Surrogate-model predictions for real and hypothetical materials (not calculations):

ML-HSE06 with spin-orbit coupling where it matters, averaged at 300 K, over all directions gives LuAgMg2S4 (lutetium silver magnesium sulfide) (Cmmm) an avg. mh* at the HSE06 level of 0.6 m_0.
ML-r2SCAN+rVV10 gives PbLaO2(NO3) (Cm) a hole eff. mass of 2.0 m_0.
ML-r2SCAN+rVV10 gives AsPF10 (R-3m) a hole eff. mass of 19 m_0.
ML-r2SCAN+rVV10 predicts that K2SrCaSb2 (P42/n) has a hole eff. mass of 5 m_0.
ML-r2SCAN+U predicts that Ba16O15Te (Im-3m) has a hole eff. mass of 0.9 m_0.
ML-DFT (r2SCAN) gives La2Mo3O12 (P-421m) a hole eff. mass of 21 m_0.
ML-r2SCAN+rVV10 predicts that Cs3LaAc2S6 (cesium lanthanum actinium sulfide) (C2/m) has a hole eff. mass of 1.8 m_0.
ML-r2SCAN+rVV10 predicts that C12H17NOZn (P-1) has a hole eff. mass of 8 m_0.
ML-r2SCAN+rVV10 predicts that K5Rb5I6Br4 (C2/c) has a hole eff. mass of 5 m_0.
ML-r2SCAN+U predicts that CuAsO4 (Cmmm) has a hole eff. mass of 1.7 m_0.
ML-r2SCAN+rVV10 predicts that C13H14MnCl2N2 (P2/c) has a hole eff. mass of 18 m_0.
ML-r2SCAN+rVV10 predicts that C8H6O5Pb (P21/c) has a hole eff. mass of 4 m_0.
ML-DFT (r2SCAN) predicts that Cs8HfMo6O24 (cesium hafnium molybdenum oxide) (C2/m) has a hole eff. mass of 27 m_0.
ML-DFT (r2SCAN) predicts that Nb2ZnCu3N6O24 (R-3) has a hole eff. mass of 11 m_0.
ML-r2SCAN+U predicts that HgPdNi2F8 (mercury palladium nickel fluoride) (Cmmm) has a hole eff. mass of 4 m_0.
ML-DFT (r2SCAN) gives AgHgAlF6 (silver mercury aluminum fluoride) (P-31c) a hole eff. mass of 8 m_0.
ML-r2SCAN+rVV10 predicts that Ti4GePd7O24 (C2) has a hole eff. mass of 5 m_0.
ML-DFT (r2SCAN) gives LaO(NO3) (P-62m) a hole eff. mass of 2.3 m_0.
ML-r2SCAN+rVV10 predicts that RbLiPb2Cl6 (R3) has a hole eff. mass of 1.1 m_0.
ML-r2SCAN+rVV10 predicts that SrNa2I4 (strontium sodium iodide) (C2/m) has a hole eff. mass of 1.7 m_0.
ML-r2SCAN+rVV10 predicts that CsSbP2S6 (P21) has a hole eff. mass of 3.0 m_0.
ML-DFT (r2SCAN) predicts that NdErFeNiO6 (Pnma) has a hole eff. mass of 0.8 m_0.
ML-DFT (r2SCAN) predicts that GeMoSe5 (Pc) has a hole eff. mass of 2.2 m_0.
ML-r2SCAN+rVV10 gives C8H10Au2N6O4Se (C2/c) a hole eff. mass of 2.2 m_0.